| formula | functional | work per unit area to rigidly separate the interface [J m⁻²] |
|---|---|---|
| ML α-In2Se3 (octahedral In down)/Nb(110) interface | ML-r²SCAN+rVV10 | 5.9 |
| ML arsenene/Au(100) interface | ML-r²SCAN+rVV10 | 1.0 |